Estimated by a model fitted to DFT

The C_O–Be_Hf center in orthorhombic HfO2 (Pca21) was studied in ML-estimated HSE, where its E_b for Be_Hf′′ + C_O•••••• → (Be_Hf-C_O)•••• (energy cost of separating the pair) equals 4.82 eV. The O_i–C_O center in corundum (Al2O3) was studied in ML-estimated HSE, where its E_b for C_O•••••• + O_i× → (C_O-O_i)•••••• (energy cost of separating the pair) equals 2.26 eV. The Bi_C–B_C center in 4H-SiC (P63mc) was studied in ML-HSE, where its E_b for neutral pair from neutral constituents (energy cost of separating the pair) equals 2.86 eV. The V_Si–Ge_Si center in diamond cubic Si was studied in ML-estimated HSE, where its E_b for Ge_Si× + V_Si× → (Ge_Si-V_Si)× (energy cost of separating the pair) equals 0.43 eV.